{"formula": "AuTi deposited on a-HfO2, with 7 interfacial O atoms per nm²", "xc": "ML-DFT-r2SCAN", "remark": "a learned potential made the glass", "unrelaxed work of separation [J/m²]": 3.91}
{"formula": "SrMg deposited on a-ZrO2", "xc": "ML-DFT-r2SCAN", "remark": "a learned potential made the glass", "unrelaxed work of separation [J/m²]": 2.75}
{"formula": "crystalline W3ZrN4 deposited on a-HfO2, with 2 interfacial O atoms per nm²", "xc": "ML-DFT-r2SCAN", "remark": "a learned potential made the glass", "unrelaxed work of separation [J/m²]": 2.54}
{"formula": "ZnPt deposited on a-HfO2", "xc": "ML-DFT-r2SCAN", "remark": "a learned potential made the glass", "unrelaxed work of separation [J/m²]": 1.51}
{"formula": "crystalline NbTaN2 deposited on a-ZrO2", "xc": "ML-DFT-r2SCAN", "remark": "a learned potential made the glass", "unrelaxed work of separation [J/m²]": 2.14}
{"formula": "Mo3Ta deposited on a-HfO2", "xc": "ML-DFT-r2SCAN", "remark": "a learned potential made the glass", "unrelaxed work of separation [J/m²]": 2.88}
{"formula": "Pt3Ru deposited on a-ZrO2", "xc": "ML-DFT-r2SCAN", "remark": "a learned potential made the glass", "unrelaxed work of separation [J/m²]": 1.67}
{"formula": "largely disordered LaMo deposited on a-HfO2, with 2 interfacial O atoms per nm²", "xc": "ML-DFT-r2SCAN", "remark": "a learned potential made the glass", "unrelaxed work of separation [J/m²]": 3.50}
{"formula": "V3W on amorphous SiO2", "xc": "ML-DFT-r2SCAN", "remark": "a learned potential made the glass", "unrelaxed work of separation [J/m²]": 2.49}
{"formula": "crystalline Nb3ZrN4 deposited on a-SiO2", "xc": "ML-DFT-r2SCAN", "remark": "a learned potential made the glass", "unrelaxed work of separation [J/m²]": 0.69}
{"formula": "Ta3Zr deposited on a-ZrO2, with 2 interfacial O atoms per nm²", "xc": "ML-DFT-r2SCAN", "remark": "a learned potential made the glass", "unrelaxed work of separation [J/m²]": 3.84}
{"formula": "ZrY on amorphous SiO2", "xc": "ML-DFT-r2SCAN", "remark": "a learned potential made the glass", "unrelaxed work of separation [J/m²]": 3.10}
{"formula": "crystalline Cd3Ir deposited on a-HfO2", "xc": "ML-DFT-r2SCAN", "remark": "a learned potential made the glass", "unrelaxed work of separation [J/m²]": 0.98}
{"formula": "IrSi deposited on a-Al2O3, with 2 interfacial O atoms per nm²", "xc": "ML-DFT-r2SCAN", "remark": "a learned potential made the glass", "unrelaxed work of separation [J/m²]": 2.35}
{"formula": "BaMo deposited on a-ZrO2", "xc": "ML-DFT-r2SCAN", "remark": "a learned potential made the glass", "unrelaxed work of separation [J/m²]": 2.66}
{"formula": "crystalline Zr3WC4 on amorphous Al2O3", "xc": "ML-DFT-r2SCAN", "remark": "a learned potential made the glass", "unrelaxed work of separation [J/m²]": 1.38}
{"formula": "crystalline Y deposited on a-ZrO2", "xc": "ML-DFT-r2SCAN", "remark": "a learned potential made the glass", "unrelaxed work of separation [J/m²]": 5.00}
{"formula": "Bi3Mg deposited on a-Al2O3", "xc": "ML-DFT-r2SCAN", "remark": "a learned potential made the glass", "unrelaxed work of separation [J/m²]": 0.93}
{"formula": "crystalline W3ZrC4 deposited on a-HfO2, with 7 interfacial O atoms per nm²", "xc": "ML-DFT-r2SCAN", "remark": "a learned potential made the glass", "unrelaxed work of separation [J/m²]": 2.64}
{"formula": "Zr3Ti on amorphous SiO2", "xc": "ML-DFT-r2SCAN", "remark": "a learned potential made the glass", "unrelaxed work of separation [J/m²]": 3.27}
{"formula": "Mo3Sn deposited on a-ZrO2", "xc": "ML-DFT-r2SCAN", "remark": "a learned potential made the glass", "unrelaxed work of separation [J/m²]": 1.05}
{"formula": "MoNi on amorphous SiO2", "xc": "ML-DFT-r2SCAN", "remark": "a learned potential made the glass", "unrelaxed work of separation [J/m²]": 1.00}
{"formula": "CrSi3 on amorphous Al2O3 with 2 O/nm² between them", "xc": "ML-DFT-r2SCAN", "remark": "a learned potential made the glass", "unrelaxed work of separation [J/m²]": 1.87}
{"formula": "AuV deposited on a-Al2O3", "xc": "ML-DFT-r2SCAN", "remark": "a learned potential made the glass", "unrelaxed work of separation [J/m²]": 1.10}